Rough figures, taken from calculations and perturbed at random.

In the case of Ga on Si's site next to N on C's site in 4H-SiC (P63mc), the binding energy (positive if they attract) (Fermi level at mid-gap) from approximate HSE06 hybrid DFT is about 1.27 eV.
The entry for the lithium–zinc complex (Li_{Ga}–Zn_{Ga}) in β-Ga2O3 (C2/m, #12) records the approximate HSE06 hybrid DFT transition level above valence band (0/-1) as about 1.95 eV.
For the free energy of segregation to grain boundaries for Sc in Ag at 550 K, the approximate r2SCAN meta-GGA value is about -0.02 eV.
When a CaSi/ZnO(0001) Schottky junction (remark: this method failed its lab check) is treated with approximate r2SCAN with HSE06 band edges, the hole barrier is 3.46 eV.
In approximate HSE06 hybrid DFT, the energy relative to the main interface site (in place of Si, in the interior of Si) associated with thallium substituted for germanium or silicon at the interface of Ge grown on Si(111) (1.95×10¹⁴ cm⁻²) is 0.3 eV.
The approximate HSE06 hybrid DFT prediction for the energy relative to the main interface site (in place of Ga, in the interior of In0.5Ga0.5As) of Fe_Ga or Fe_In at the In0.5Ga0.5As/InP(001) interface (1.43×10¹⁴ cm⁻²) is 0.2 eV.
Going by approximate r2SCAN meta-GGA, the activation energy of diffusion for diffusion of rhodium-site germanium via rhodium vacancies in Rh should be about 3.20 eV.
With exchange and correlation described by approximate HSE06 hybrid DFT, the binding energy (positive if they attract) (between neutral defects) for the lithium–tin complex (Li_{Ga}–Sn_{Ga}) in GaN is 3.6 eV.
[approximate HSE06 hybrid DFT] The metastable transition level below conduction band (-1/-2) for a missing zinc atom (v_{Zn}) in InGaZnO4 (P2/m, #10, modeled as an ordered alloy) is about 1.9 eV.
